Machine-learning estimates for real and hypothetical materials.

Formula  Functional  Remark  Formation energy [eV/atom]
amorphous Si46La27Ti27 oxide  ML-r2SCAN+rVV10  a learned potential made the glass  -3.31